To the reader: each result here is what a machine-learned model estimates the named functional would give, not a calculation or measurement. Some random noise has been added.

The short answer is that the ML-predicted DFT (r2SCAN) best-site segregation energy (interface minus semiconductor interior) for Cr at an interstitial site at the Si(100) face beneath a layer of amorphous Y0.8Al0.2O1.5 (remark: an idealized interface; a learned potential made the glass) is 0.3 eV.
Estimated interface segregation energy for a single Ge atom replacing Si where TiN meets Si(110) (remark: an idealized interface) (ML-predicted DFT (r2SCAN)): about -0.3 eV.
Next is a single Ru interstitial in the interfacial region of TaAl3/Si(100) (remark: an idealized interface), where ML-predicted DFT (r2SCAN) puts the interface segregation energy (referenced to the dopant inside the semiconductor, negative if the best interface site attracts it) at about -1.9 eV.
The ML-predicted DFT (r2SCAN) data give the interface segregation energy (lowest-energy interface site minus semiconductor bulk site) for the Pt2Ge/Si(100) interface with interstitial Mn (remark: an idealized interface) as -1.68 eV.
In the ML-predicted DFT (r2SCAN) description of Al on the Si sublattice located at the Si(110)/ZrSi (FeB type) boundary (remark: an idealized interface), the segregation energy (dopant energy at the best interface site minus that inside the semiconductor) is about -1.30 eV.
The best-site segregation energy obtained with ML-predicted DFT (r2SCAN) for one Te atom in place of a host Si atom at the interface that SiGe3(001) forms with amorphous Y0.8Ta0.2O1.7 (remark: an idealized interface; a learned potential made the glass) is about -1.3 eV.
The entry for an interface between Sr5Ge3 and Si(110) containing one Mn atom in an interstitial position (remark: an idealized interface) records the ML-predicted DFT (r2SCAN) segregation energy (final minus initial energy as the dopant leaves the semiconductor interior for the best interface site) as about -1.9 eV.
The short answer is that the ML-predicted DFT (r2SCAN) segregation energy per atom (most stable interface position minus a position inside the semiconductor) for an interface between amorphous Al2O3 and Si(100) containing one Sn atom in place of a host Si atom (remark: an idealized interface; a learned potential made the glass) is about 0.3 eV.
